Estimates for ideal, clean interfaces

{"formula": "CuZn(110)/HfGeO4(112) (scheelite type) interface", "xc": "surrogate r2SCAN+rVV10", "remark": "this method failed a lab check: a work of adhesion's change between two substrates", "W_sep [J/m2]": 1.54}
{"formula": "hexagonal BaAg5(0001)/cubic Cu(100)", "xc": "surrogate r2SCAN+rVV10", "W_sep [J/m2]": 2.48}
{"formula": "RuAl(110)/BaO-terminated BaSnO3(001) (cubic perovskite type) interface", "xc": "surrogate r2SCAN+rVV10", "remark": "this method failed a lab check: a work of adhesion's change between two substrates", "W_sep [J/m2]": 0.73}
{"formula": "rhombohedral CaSnO3(0001)/trigonal GeO2(10-10)", "xc": "surrogate r2SCAN+rVV10", "W_sep [J/m2]": 1.53}
{"formula": "tetragonal Hf5Te4(100)/cubic NdPdBi(110)", "xc": "surrogate r2SCAN+rVV10", "remark": "this method failed a lab check: work of separation", "W_sep [J/m2]": 1.03}
{"formula": "cubic Fe3Si(111)/cubic NiMnSb(111)", "xc": "surrogate r2SCAN+rVV10", "W_sep [J/m2]": 4.6}
{"formula": "R-3c CaCO3(10-14) on Pbca HfO2(010)", "xc": "surrogate r2SCAN+rVV10", "W_sep [J/m2]": 1.44}
{"formula": "I-42d CuInS2(103) on Pnnm FeP2(010)", "xc": "surrogate r2SCAN+rVV10", "W_sep [J/m2]": 1.21}
{"formula": "cubic DyH2(111)/hexagonal Ti3SiC2(0001)", "xc": "surrogate r2SCAN+rVV10", "W_sep [J/m2]": 2.91}
{"formula": "cubic NbFeSb(110)/tetragonal Rb2HgO2(001)", "xc": "surrogate r2SCAN+rVV10", "W_sep [J/m2]": 0.3}
{"formula": "TiSi2(010) (Cmcm)/cubic In2O3(100)", "xc": "surrogate r2SCAN+rVV10", "remark": "this method failed a lab check: work of separation", "W_sep [J/m2]": 2.49}
{"formula": "I41/a SrAu2O4(110) on Amm2 BaTiO3(010)", "xc": "surrogate r2SCAN+rVV10", "W_sep [J/m2]": 1.46}
{"formula": "W(110)/MgSiN2(100) (β-NaFeO2 type) interface", "xc": "surrogate r2SCAN+rVV10", "remark": "this method failed its lab check", "W_sep [J/m2]": 2.58}
{"formula": "Ni(111)/SrHfO3(001) (orthorhombic perovskite type) interface", "xc": "surrogate r2SCAN+rVV10", "remark": "this method failed a lab check: a work of adhesion's change between two substrates", "W_sep [J/m2]": 1.55}
{"formula": "tetragonal IrO2(100)/hexagonal PrBr3(10-10)", "xc": "surrogate r2SCAN+rVV10", "remark": "this method failed a lab check: work of separation", "W_sep [J/m2]": 1.06}
{"formula": "cubic V3Sb(111)/tetragonal InBi(001)", "xc": "surrogate r2SCAN+rVV10", "W_sep [J/m2]": 2.34}